Q: What does ML-HSE06 + SOC give for the Ga₀.₂₅In₀.₇₅Sb/In₀.₁₈₇₅Al₀.₃₁₂₅Ga₀.₅Sb heterojunction, (001) orientation, at the in-plane lattice constant of AlSb (remark: this method failed a lab check)?
A: The conduction band offset Ec(In₀.₁₈₇₅Al₀.₃₁₂₅Ga₀.₅Sb) − Ec(In₀.₇₅Ga₀.₂₅Sb) is 0.42 eV.

Q: What does ML-r2SCAN+rVV10 with HSE06 band edges give for the Ge(100)/FeS₂(100) heterojunction?
A: The valence band offset Ev(Ge) − Ev(FeS₂) is 1.72 eV.

Q: What does ML-HSE06 give for CsRbNa₂H₄S₄ (P1̄, no. 2)?
A: The estimated band gap is 4.41 eV.

Task: estimate the ML-r2SCAN result for La3Hf on amorphous ZrO2 (remark: a learned potential made the glass; this method failed a lab check).
Answer: EWF 3.58 eV

Q: What does ML-r2SCAN+rVV10 give for a-AsSbSe (atomic ratio As:Sb:Se = 8:31:61) (remark: a learned potential made the glass)?
A: The ΔEf is -0.14 eV atom⁻¹.

Q: What does ML-r2SCAN give for the Cu₃SbPPt₃(110) surface (Pnma, no. 62)?
A: The work function is 4.80 eV.

Task: estimate the ML-r2SCAN+rVV10 result for TlInSe₂(110)/Ag₂MoO₄(111) (remark: this method failed a lab check).
Answer: ideal work of separation (W_sep) 0.80 J/m2

Q: What does ML-r2SCAN+rVV10 give for Cd₃PI₂ (P3̄m1, no. 164)?
A: The mh* is 0.63 m_e.

Q: What does ML-HSE06 give for CaAl₂Pt₃PbO₁₂ (Cmm2, no. 35)?
A: The estimated band gap is 1.91 eV.

Q: What does ML-r2SCAN give for a-Bi₃₃Mg₈.₈O₅₈.₂ (remark: a learned potential made the glass)?
A: The εs is 22.5.

Q: What does ML-HSE06 + SOC give for Zn0.0625Cd0.9375Se/Cd0.25Mg0.75S0.6875Se0.3125 on GaAs(001) (remark: this method failed a lab check)?
A: The valence band offset Ev(Zn₀.₀₆₂₅Cd₀.₉₃₇₅Se) − Ev(Cd₀.₂₅Mg₀.₇₅S₀.₆₈₇₅Se₀.₃₁₂₅) is 1.05 eV.

Task: estimate the ML-r2SCAN result for the BiMgF₅(010) surface (P2₁/c, no. 14).
Answer: ionization potential (IP) 8.26 eV

Task: estimate the ML-r2SCAN+rVV10, averaged at 300 K result for SiSnBiAsSe₆ (R3̄, no. 148).
Answer: direction-averaged hole mass 0.88 m_e

Task: estimate the ML-r2SCAN result for MoCr22C6 (Fm-3m).
Answer: estimated band gap 0.00 eV

Q: What does ML-r2SCAN and r2SCAN+rVV10 give for NiSi3P4 (Cm)?
A: The total (electronic + ionic) dielectric constant is 15.8.

Task: estimate the ML-r2SCAN result for the ScAuIn₂(001) surface (I4/mmm, no. 139).
Answer: work function 4.23 eV